Rough figures, taken from calculations and perturbed at random

[approximate HSE06] monoclinic HfO2 (P21/c), Ca on Hf's site next to Nb on Hf's site (remark: the host may rearrange around Ca_Hf–Nb_Hf(+1)): +1/-1 ionization level above the VBM = 0.81 eV